compound, symmetry, functional, atomisation energy per atom [eV/atom]
Ba3BiRu2Se9, No. 15, ML-DFT (r2SCAN), 4.00
Sr2Sn4AuGe3, P-4m2, ML-DFT (r2SCAN), 3.43
Zr4AuN3, No. 194, ML-DFT (r2SCAN), 6.66
YZn2SiPd7, No. 65, ML-DFT (r2SCAN), 4.32
Li32Hf16AsP31, No. 156, ML-DFT (r2SCAN), 4.31
Gd2Zn8Se5S5, No. 1, ML-DFT (r2SCAN), 3.46
Ag3PdF8, C222, ML-DFT (r2SCAN), 2.95
HfAl10Cu8Pt6, No. 11, ML-DFT (r2SCAN), 4.95
LaPd2ZnAl, P4/nmm, ML-DFT (r2SCAN), 4.24
ScPd2NiIr2Al3, No. 38, ML-DFT (r2SCAN), 5.50
CaRh5Sb, No. 123, ML-DFT (r2SCAN), 4.74
Cs3Ca4P3, No. 8, ML-r²SCAN+rVV10, 2.99
C7H7PO3S, No. 2, ML-r²SCAN+rVV10, 4.89
Zr3Ru3Ga, No. 63, ML-DFT (r2SCAN), 6.14
Ba3La7InPt5, No. 157, ML-DFT (r2SCAN), 4.89
In5Sn4Bi2, No. 12, ML-DFT (r2SCAN), 2.63